Estimates for ideal, clean interfaces

TmMg(100) [Pm-3m] grown on Cr(100) [Im-3m] by ML-estimated r2SCAN+rVV10 -> work of separation 2.5 J/m²